# Output of a DFT surrogate for possibly hypothetical materials

formula & space group & functional & remark & result \\
\hline
rhombohedral tetraarsenic triselenide & No. 160 & ML-r²SCAN+rVV10 & - & heat of formation 0.0 eV atom⁻¹ \\
a-ZrO2 with a crystalline Ru3Al overlayer & - & ML-r2SCAN meta-GGA & a learned potential made the glass; this method failed a lab check & effective work function 4.3 eV \\